Estimates from a network trained on simulations for possibly hypothetical materials (not first-principles results):

When LaCo12GeB6 (P-1) is calculated with ML-r²SCAN, the ρ × λ (worst axis) is 29.4 ×10⁻¹⁶ Ω m².